crystal  functional  remark  result
amorphous Hf0.8Mg0.2O1.8 on 4H-SiC  ML-r2SCAN with hybrid band edges  a learned potential made the glass; this method failed a lab check  CBO (Hf0.8Mg0.2O1.8 minus 4H-SiC) 0.90 eV
amorphous Hf0.8P0.2O2.1 on GaN  ML-r2SCAN with hybrid band edges  a learned potential made the glass; this method failed a lab check  CBO (Hf0.8P0.2O2.1 minus GaN) 2.48 eV
4H-SiC channel with an amorphous PScO4 dielectric  ML-r2SCAN with hybrid band edges  a learned potential made the glass; this method failed a lab check  CBO (PScO4 minus 4H-SiC) 2.59 eV
1L-MoTe2 channel with an amorphous Nb0.9Sm0.1O1.75N0.44 dielectric  ML-r2SCAN with hybrid band edges  a learned potential made the glass; this method failed a lab check; 4f levels left out  CBO (Nb0.9Sm0.1O1.75N0.44 minus MoTe2) -0.25 eV
Ga2AsSb channel with an amorphous Sc0.8Sm0.2O0.91N0.39 dielectric  ML-r2SCAN with hybrid band edges  a learned potential made the glass; this method failed a lab check; 4f levels left out  CBO (Sc0.8Sm0.2O0.91N0.39 minus Ga2AsSb) 1.87 eV
1L-WS2 channel with an amorphous TaYO4 dielectric  ML-r2SCAN with hybrid band edges  a learned potential made the glass; this method failed a lab check  CBO (TaYO4 minus WS2) 1.77 eV
InGaAs2 channel with an amorphous YBa0.19O1.71 dielectric  ML-r2SCAN with hybrid band edges  a learned potential made the glass; this method failed a lab check  CBO (Y1O1.71Ba0.19 minus InGaAs2) 2.46 eV
GaN channel with an amorphous Nb0.6Zr0.4O1.4P0.6 dielectric  ML-r2SCAN with hybrid band edges  a learned potential made the glass; this method failed a lab check  CBO (Nb0.6Zr0.4O1.4P0.6 minus GaN) 0.59 eV
GaAs channel with an amorphous HfN0.19O1.71 dielectric  ML-r2SCAN with hybrid band edges  a learned potential made the glass; this method failed a lab check  CBO (Hf1O1.71N0.19 minus GaAs) 1.85 eV
4H-SiC channel with an amorphous La0.8Zr0.2O1.6 dielectric  ML-r2SCAN with hybrid band edges  a learned potential made the glass; this method failed a lab check  CBO (La0.8Zr0.2O1.6 minus 4H-SiC) 0.24 eV
amorphous NbErO4 on 4H-SiC  ML-r2SCAN with hybrid band edges  a learned potential made the glass; this method failed a lab check; 4f levels left out  CBO (NbErO4 minus 4H-SiC) -0.25 eV
1L-MoS2 channel with an amorphous Nb0.6Zr0.4O2.3 dielectric  ML-r2SCAN with hybrid band edges  a learned potential made the glass; this method failed a lab check  CBO (Nb0.6Zr0.4O2.3 minus MoS2) 0.78 eV